Estimates for ideal, clean interfaces

Q: What does ML-r2SCAN+rVV10 give for ZrPtGe(001) [Pnma] deposited on Fe(110) [Im-3m]?
A: The work of separation is 3.73 J/m².

Task: estimate the ML-r2SCAN+rVV10 result for HfGeO4(001) [I41/a] deposited on KCl(100) [Fm-3m].
Answer: work of separation 0.32 J/m²

Q: What does ML-r2SCAN+rVV10 give for Pd(111) [Fm-3m] deposited on GaAs(111)A [F-43m] (remark: this method failed a lab check: work of separation)?
A: The work of separation is 2.48 J/m².

Task: estimate the ML-r2SCAN+rVV10 result for ZrTe3(001) [P21/m] deposited on NaRhO2(10-14) [R-3m] (remark: this method failed a lab check: work of separation).
Answer: work of separation 0.81 J/m²

Q: What does ML-r2SCAN+rVV10 give for LiPd(10-11) [P-6m2] deposited on PdCoO2(0001) [R-3m]?
A: The work of separation is 3.63 J/m².

Task: estimate the ML-r2SCAN+rVV10 result for Ni2Ge(100) [Pnma] deposited on SrH2(100) [Pnma] (remark: this method failed a lab check: work of separation).
Answer: work of separation 1.93 J/m²

Q: What does ML-r2SCAN+rVV10 give for NdCd(100) [Pm-3m] deposited on Ti2AlC(0001) [P63/mmc]?
A: The work of separation is 2.96 J/m².

Task: estimate the ML-r2SCAN+rVV10 result for Fm-3m K2S(111) on Fm-3m K2O(111).
Answer: work of separation 0.3 J/m²